Properties predicted by machine learning for real and hypothetical materials (not first-principles results)

C12H8Br2N2O2 (P21/c); ML-r2SCAN+SOC; k-linear conduction-band spin-splitting coefficient: 0.0000 eV Å
CsSbSe2 (R-3m); ML-r2SCAN+SOC; k-linear conduction-band spin-splitting coefficient: 0.0000 eV Å
Po2Sb2ICl (P-1); ML-r2SCAN+SOC; k-linear conduction-band spin-splitting coefficient: 0.0000 eV Å
CaFMgSb (P4/nmm); ML-r2SCAN+SOC; k-linear conduction-band spin-splitting coefficient: 0.0000 eV Å
CoGa3Na6O9 (P-1); ML-r2SCAN+SOC; k-linear conduction-band spin-splitting coefficient: 0.0000 eV Å
FrO3Ta (R-3); ML-r2SCAN+SOC; k-linear conduction-band spin-splitting coefficient: 0.0000 eV Å
In2Na2Sc2SnTe8 (Pnnm); ML-r2SCAN+SOC; k-linear conduction-band spin-splitting coefficient: 0.0000 eV Å
BrGaS4Tl2 (C2/m); ML-r2SCAN+SOC; k-linear conduction-band spin-splitting coefficient: 0.0000 eV Å
HKSe (P21/m); ML-r2SCAN+SOC; k-linear conduction-band spin-splitting coefficient: 0.0000 eV Å
Br5Na2Rb3 (Immm); ML-r2SCAN+SOC; k-linear conduction-band spin-splitting coefficient: 0.0000 eV Å
Cd2Cs3F7 (P-62c); ML-r2SCAN+SOC; k-linear conduction-band spin-splitting coefficient: 0.0000 eV Å
Tl4Re2Tc2Sb2Te2S9 (P-1); ML-r2SCAN+SOC; k-linear conduction-band spin-splitting coefficient: 0.0000 eV Å
LiMo2O8Y (C2/m); ML-r2SCAN+SOC; k-linear conduction-band spin-splitting coefficient: 0.0000 eV Å
LiAl(NH2)4 (lithium tetraamidoaluminate) (P21/c); ML-r2SCAN+SOC; k-linear conduction-band spin-splitting coefficient: 0.0000 eV Å
TlBa2NO6 (C2/m); ML-r2SCAN+SOC; k-linear conduction-band spin-splitting coefficient: 0.0000 eV Å
C14H8N2 (C2/c); ML-r2SCAN+SOC; k-linear conduction-band spin-splitting coefficient: 0.0000 eV Å
Cl4CsPbRb (I4mm); ML-r2SCAN+SOC; k-linear conduction-band spin-splitting coefficient: 0.5493 eV Å
I2K2Mg5MnO14 (C2221); ML-r2SCAN+SOC; k-linear conduction-band spin-splitting coefficient: 0.0618 eV Å
GeH6Sr (P3112); ML-r2SCAN+SOC; k-linear conduction-band spin-splitting coefficient: 0.0795 eV Å
AgAs2Li5 (P63/mmc); ML-r2SCAN+SOC; k-linear conduction-band spin-splitting coefficient: 0.0000 eV Å
RbS2Sb (Cc); ML-r2SCAN+SOC; k-linear conduction-band spin-splitting coefficient: 0.1848 eV Å
BiInO3 (bismuth indate) (P21/c); ML-r2SCAN+SOC; k-linear conduction-band spin-splitting coefficient: 0.0000 eV Å
BS3Sc (P21/c); ML-r2SCAN+SOC; k-linear conduction-band spin-splitting coefficient: 0.0000 eV Å
CsCu2PS4 (Pmn21); ML-r2SCAN+SOC; k-linear conduction-band spin-splitting coefficient: 0.0633 eV Å